A fitted model's guesses (not calculations)

1. PtRh4Cr5 in No. 123: ML-DFT-r2SCAN imaginary part of the interband dielectric function at 0.5 eV 103